Neural-network predictions for known or invented materials (not simulated directly):

Q: What does ML-r²SCAN+rVV10 give for rhombohedral ZrGeO3 in R-3?
A: The estimated band gap is 2.32 eV.